Surrogate-model predictions

wurtzite ZnO (space group P63mc), Sc_Zn-C_i pair; surrogate HSE06; pair binding energy (Sc_Zn(+1) + C_i(+1) → Sc_Zn–C_i(+2)): -0.45 eV
rutile GeO2, complex of a bromine atom occupying an oxygen site and a Cl_O substitution; surrogate HSE06; binding energy for all-neutral constituents: -0.1 eV
m-HfO2, interstitial lithium beside a Cu_i interstitial; ML-HSE06; binding energy (positive if they attract) (Fermi level at the conduction band's bottom): 0.32 eV
θ-Al2O3, first-neighbour pair formed by Se at a site normally held by O and P on the Al sublattice; ML-estimated HSE06; binding energy (positive if they attract) (P_Al(+2) + Se_O(+2) → P_Al–Se_O(+4)): -1.42 eV
low quartz (SiO2), defect pair of a carbon substitutional on silicon and the vanadium interstitial; surrogate HSE06; association energy (energy released on pairing) for C_Si^{0} + vanadium_i^{-} ⇌ (C_Si-vanadium_i)^{-}: 2.49 eV
orthorhombic Si2N2O, N monovacancy as a nearest neighbour of a single Hf atom replacing Si; ML-predicted HSE06; binding energy for Hf_Si(0) + v_N(-1) → Hf_Si–v_N(-1): 1.51 eV
ZnTe (space group F-43m), substitutional indium on the zinc sublattice beside fluorine substituting for tellurium; ML-predicted HSE06; neutral binding energy: 1.92 eV
InGaZnO4 (space group P2/m), substitutional S on the O site next to the Na_Zn substitutional defect, an ordered alloy; ML-predicted HSE06; Fermi-level-dependent binding energy at mid-gap: 0.31 eV
diamond cubic Si (space group Fd-3m), interstitial Cr next to interstitial O; estimated HSE06; binding energy, neutral complex from neutral partners: 0.55 eV
hexagonal GaN, one H atom in an interstitial position paired with one Li atom in an interstitial position at nearest-neighbour distance; ML-HSE06; reaction energy gain for H_i(-1) + Li_i(+1) → H_i–Li_i(0): 1.02 eV
β-Si3N4 (space group P63/m), Ge on Si's site next to P on Si's site; estimated HSE06; fixed-charge binding energy for Ge_Si(0) + P_Si(-1) → Ge_Si–P_Si(-1): 0.29 eV
bixbyite In2O3, interstitial F adjacent to B at a site normally held by In; ML-HSE06; binding energy when E_F lies at the conduction band's bottom: 0.33 eV
hexagonal BN, nearest-neighbor pair of a lithium interstitial and substitutional lithium on the boron sublattice; surrogate HSE06; pair binding energy at total charge 0: 2.75 eV
monoclinic ZrO2, Ba replacing a Zr atom paired with Ta in place of one Zr atom; surrogate HSE06; binding energy, neutral complex from neutral partners: 3.25 eV
C (space group Fd-3m), O on C's site next to interstitial Ni; ML-predicted HSE06; binding energy for O_C(0) + Ni_i(+1) → O_C–Ni_i(+1): 2.35 eV
rock-salt MgO, Ba_Mg-La_Mg pair; surrogate HSE06; neutral-state association energy: 0.16 eV
wurtzite AlN, nearest-neighbor pair of In substituting for Al and C in place of one N atom; ML-HSE06; pair binding energy (C_N(0) + In_Al(0) → C_N–In_Al(0)): 0.36 eV
ceria (CeO2) (space group Fm-3m), interstitial N adjacent to Lu on the Ce sublattice; ML-predicted HSE06; fixed-charge binding energy for Lu_Ce(-1) + N_i(+1) → Lu_Ce–N_i(0): 0.74 eV
cubic GaAs, extra C atom between lattice sites and a single S atom replacing As side by side; surrogate HSE06; charge-conserving binding energy for S_As(+1) + C_i(0) → S_As–C_i(+1): 0.43 eV
HfZrO4 (space group Pc), V_Hf-Be_i pair, an ordered alloy; ML-predicted HSE06; binding energy at E_F = mid-gap: 3.81 eV
hexagonal La2O3, F_O-Ti_La complex; ML-predicted HSE06; binding energy (positive if they attract) (between neutral defects): 0.95 eV
4H-SiC, B_C-Mg_Si complex; ML-predicted HSE06; binding energy (positive if they attract) (B_C(0) + Mg_Si(+1) → B_C–Mg_Si(+1)): 1.51 eV
hafnon, HfSiO4, 1NN complex of the Sc_Si substitutional defect with K at a site normally held by Hf; ML-HSE06; binding energy (positive if they attract) (K_Hf(-1) + Sc_Si(-1) → K_Hf–Sc_Si(-2)): 0.22 eV
diamond-cubic Ge (space group Fd-3m), Ga_Ge-Te_Ge pair; ML-HSE06; charge-conserving binding energy for Ga_Ge(-1) + Te_Ge(+2) → Ga_Ge–Te_Ge(+1): 0.83 eV
β-Ga2O3 (space group C2/m), first-neighbour pair formed by one O atom in an interstitial position and substitutional Zn on the Ga site; ML-predicted HSE06; binding energy (positive if they attract) (Zn_Ga(0) + O_i(+1) → Zn_Ga–O_i(+1)): 0.64 eV
zinc-blende InP (space group F-43m), single W atom replacing In adjacent to S occupying one P site; ML-HSE06; neutral complex dissociation energy: 0.5 eV
fluorite CaF2, first-neighbour pair formed by C substituting for F and substitutional As on the F site; ML-HSE06; energy released by the reaction As_F(-1) + C_F(0) → As_F–C_F(-1): 3.67 eV
2H-WSe2, nearest-neighbor pair of substitutional N on the Se sublattice and an In atom occupying a W site; ML-estimated HSE06; neutral binding energy: 0.41 eV
wurtzite BeO, nearest-neighbour configuration of Fe at an interstitial site and an interstitial Li atom; ML-estimated HSE06; binding energy (positive if they attract) (Fe_i(-2) + Li_i(-1) → Fe_i–Li_i(-3)): 0.16 eV
ZrSiO4 (space group I41/amd), Al_Si-K_Zr pair; ML-predicted HSE06; stabilization energy of the pair in Al_Si(+1) + K_Zr(+1) → Al_Si–K_Zr(+2): 0.71 eV
rutile (TiO2), Mg on Ti's site next to Zr on Ti's site; ML-HSE06; fixed-charge binding energy (q = 0): 0.05 eV
2H-MoS2 (space group P63/mmc), nearest-neighbour pair of the Li interstitial and one Mg atom in place of a host Mo atom; ML-predicted HSE06; binding energy (positive if they attract) (Mg_Mo(-3) + Li_i(+1) → Mg_Mo–Li_i(-2)): 1.4 eV